Machine-learning estimates, not calculations

diamond-cubic Ge (Fd-3m), vacant Ge site and an extra Mn atom between lattice sites side by side by ML-predicted HSE06 -> binding energy (positive if they attract) (v_Ge(-1) + Mn_i(+1) → v_Ge–Mn_i(0)) 2.44 eV
polar orthorhombic HfO2, H interstitial with Fe occupying one Hf site as its nearest neighbour by estimated HSE06 -> binding energy (positive if they attract) (Fe_Hf(0) + H_i(+1) → Fe_Hf–H_i(+1)) 0.28 eV